Crystal; Symmetry; System; Functional; Remark; Result
Pt₃Sn (111)/BaO-terminated cubic perovskite-structured BaZrO₃ (001); -; -; ML-r²SCAN+rVV10; this method failed a lab check; work of separation (WoS) 0.97 J/m²
RbNa₂BO₃; Pmmn; F_{O}; ML-r²SCAN with HSE06 band edges; further charges may be stable; trap level Et − Ev (0/1-) 4.50 eV
Th₃Zn₂N (thorium zinc nitride); P4₁32; Va_{Zn}[0], zinc chemical potential at its upper limit; ML-r2SCAN meta-GGA; -; formation energy 1.59 eV
intermetallic Au₆ScSn; C2/m; -; ML-HSE06 hybrid DFT; -; estimated bandgap energy 0.00 eV
intermetallic Sr₃Pt₈Au; R3m; -; ML-r2SCAN meta-GGA; -; incompressibility 146 GPa
TiGe₃O₈(011) surface; Immm; from the bulk band edges; ML-r²SCAN+U; -; VBM depth below vacuum 8.28 eV
CoAu₂F₁₂ (cobalt gold fluoride); C2; -; ML-HSE06 hybrid DFT; -; ion-clamped dielectric constant 3.11
SrLa₃SbSe₄; P6₃mc; Laᵢ; ML-r²SCAN with HSE06 band edges; further charges may be stable; trap level Et − Ev (1+/0) 1.13 eV
ZnSn₂O₅ (zinc tin oxide); P-1; Zn vacancy hopping, ion charge: 2, path: the easiest; ML-HSE06 on a learned potential's paths; -; migration barrier 2.10 eV
CsSn₄TePd₇Au; I-42d; -; ML-HSE06 with spin-orbit coupling; -; estimated bandgap energy 0.00 eV
intermetallic GaCoPt₃; Cmcm; -; ML-r2SCAN meta-GGA; -; intraband plasma frequency 4.45 eV
intermetallic Ba₆RhIn₂; P2₁/c; pair of Ba_Rh and Rh_Ba antisite defects, charge: 0; ML-r2SCAN meta-GGA; -; close anti-site pair energy 2.49 eV
Zn₃MoO₆ (zinc molybdenum oxide); P2₁/c; (100) facet; an ML model of the study of adsorption in HSE06+D4 (starting from r²SCAN's structures); -; ΔE_ads(CH₃) at the HSE06-D4 level 0.49 eV
intermetallic V₆CrGa(11-20) surface; R-3m; -; ML-RPBE; -; E_ads(H) from RPBE -0.89 eV
Cu₆TaVSe₈ (copper tantalum vanadium selenide); P-4m2; -; ML-HSE06 hybrid DFT; -; estimated bandgap energy 1.86 eV
Ge₀.₉₀₆₂₅Si₀.₀₉₃₇₅/InP heterostructure on a (110) InP substrate; -; -; ML-HSE06 with spin–orbit coupling; this method failed a lab check; conduction band offset Ec(InP) − Ec(Si₀.₀₉₃₇₅Ge₀.₉₀₆₂₅) 0.33 eV